Formula & Symmetry & System & Method & Remark & Result \\
\hline
TiC(100) (Fm-3m)/WC(10-10) (P-6m2) stack & - & - & ML-r2SCAN+rVV10 & this method failed a lab check & work of separation 3.2 J/m² \\
Ag2GaInO4 & P-3m1 & Sn(In) defect & ML-DD-RSH-CAM & further charges may be stable & transition level above valence band (+1/0) 2.4 eV \\
Ag2Ga2S5Zn & I-42d & - & ML-r2SCAN & - & electronic permittivity by r2SCAN 6.1 \\
(011)-oriented dialuminium titanium pentaoxide surface & Cmcm & - & ML-r2SCAN+rVV10 & - & ionization energy 7.1 eV \\
As9Ga58Se25Te8 glass & - & - & ML-r2SCAN with HSE06's shift & a learned potential made the glass; this method failed a lab check & estimated Tauc gap 1.0 eV \\
(210)-oriented tristrontium aluminate surface & Pa-3 & - & ML-r2SCAN & - & ionization energy 4.0 eV \\
(210)-oriented O8SnSr6 surface & Fm-3m & from the bulk band edges & ML-HSE06 & - & ionization energy 5.0 eV \\
(010)-oriented CaO6Sn2Sr surface & Pmn21 & from the bulk band edges & ML-HSE06 & - & ionization energy 7.6 eV \\
Ir & Fm-3m & dilute Co solute & ML-r2SCAN & - & heat of solution from its element 0.1 eV \\
HfSe4Ti & C2/m & - & ML-r2SCAN+rVV10 & - & shear modulus 25 GPa \\
Fe2S2Sn & C2/c & - & ML-r2SCAN & - & plasma frequency 1.6 eV \\
(101)-oriented Ga3Se4Y surface & Pnma & - & ML-r2SCAN+rVV10 & - & ionization energy 4.9 eV \\